# Properties predicted by machine learning (not simulated directly)

When amorphous Zr-Te-Ga-O (cation ratio Zr:Te:Ga = 64:26:10) is calculated with ML-r2SCAN+rVV10 (remark: a learned potential made the glass), the Young's modulus is 96 GPa. We ran ML-r2SCAN+rVV10 on amorphous Hf21.7Si8.5Ga6.6O48.6N14.5 (remark: a learned potential made the glass) and found that its Young's modulus is 137 GPa.